Predictions of a model fitted to DFT for possibly hypothetical materials (not calculations):

[ML-r2SCAN] NiTi4S8 (C2/m, no. 12): highest phonon frequency ω_max = 406 cm⁻¹
[ML-HSE06] Na3GaP2 (Ibam, no. 72): crystallographic density D_x = 2.5 g/cm³
[ML-r²SCAN shifted to the HSE06 gap + SOC] K4Hg2PbSn (Amm2, no. 38): birefringence (λ = 589 nm) = 1.2
[ML-r2SCAN] Sr2Pd4Ga3Sb (P-4m2): real part of the relative permittivity at 633 nm = -13
[ML-HSE06 + SOC] GaAs0.6875Sb0.3125/Hg0.375Zn0.625S on ZnSe(001): predicted energy gap of the first layer = 0.9 eV
[ML-r2SCAN] Sc2GaSn (P21/m, no. 11): electronic density of states N(E_F) with SO coupling = 0.7 per eV per atom
[ML-r²SCAN+rVV10] α-CaF2(111) grown on rhombohedral ZrCl2(0001): interface dipole Δ = 0.1 eV
[ML-r2SCAN] Sr5Ga5Si (P-6m2, no. 187): Im ε_inter at ħω = 0.75 eV = 17
[ML-r²SCAN+rVV10] Ca3AsN (P63/mmc): ΔH_f (incl. SOC) = -1.3 eV atom⁻¹
[ML-r²SCAN+U] MgV3(ScO3)4 (C2): highest long-wavelength LO phonon frequency ω_LO = 725 cm⁻¹
[ML-r2SCAN] TiTaWRh (P4mm): Im ε_inter at ħω = 5 eV = 15
[ML-r2SCAN] Sc4GaS3 (I4/mmm): resistivity–mean free path product (ρλ) = 25 ×10⁻¹⁶ Ω m²
[ML-r2SCAN] CaTiRu(TaO4)3 (R3c, no. 161): elastic constant C11 = 319 GPa
[ML-r2SCAN] SnGeTe (Pca21, no. 29): N(E_F) = 0.14 per eV per atom
[ML-r²SCAN + SOC] Sr3Gd4O9 (R3, no. 146): conduction-band spin splitting = 0 meV
[ML-r2SCAN] Pr2C2Te (C2/c), (11-1) surface: half the trace of the surface stress tensor (tensile positive) = 0.6 N/m
[ML-r2SCAN] Sr2MgSi2O7 (P-421m, no. 113): maximum piezoelectric strain constant in shear = 2.3 pC/N
[ML-r²SCAN + SOC] C17H12N2O (P-1, no. 2): conduction band spin splitting parameter α_c = 0.000 eV Å
[ML-r²SCAN+rVV10] RbAsSeS5 (Pmn21, no. 31): energy separation between the two highest valence bands = 0.00 eV
[ML-r2SCAN] La2SeOF2 (P4mm, no. 99), temp. 300 K: C_V/V = 2.1 MJ/(m³ K)
[ML-r2SCAN] In3PdGa (Pm, no. 6): absorption cross section per unit volume of a small sphere in water from 700 to 1350 nm = 2.4 μm²/μm³
[ML-r2SCAN] BaRuWO6 (P312, no. 149): mass-specific isochoric heat capacity at 298 K = 0.33 J/g·K
[ML-r2SCAN] HfMgB4 (Pbam, no. 55): v_F,rms = 6.6 ×10⁵ m/s
[ML-r2SCAN] Sr(BrO3)2 (Cc): elastic constant C13 = 20 GPa
[ML-r2SCAN] SrPdAuCa2 (P4/nmm, no. 129): B = 38 GPa
[ML-r2SCAN] SrMnOsIn2 (I-4m2, no. 119): energy of cohesion = 3.7 eV atom⁻¹
[ML-r2SCAN] Y3IrC4 (Immm, no. 71): elastic constant C11 = 264 GPa
[ML-r2SCAN] CsCrTeO6 (P312, no. 149): m_n* parallel to the (001) plane = 17 m0
[ML-r²SCAN+U] Mo2SbO6 (P42/mnm, no. 136): volume = 12 Å3/atom
[ML-r²SCAN+rVV10] Sc3YS6 (R-3, no. 148), temp. 300 K: lattice thermal conductivity at a grain size of 100 nm = 2.8 W/m-K
[ML-r2SCAN] CaRhAu11 (C2/m): ρλ product along the best axis = 15 ×10⁻¹⁶ Ω m²
[ML-r2SCAN] Sm2NiAuN (P4/mmm, no. 123): E_coh (SOC) = 5.2 eV atom⁻¹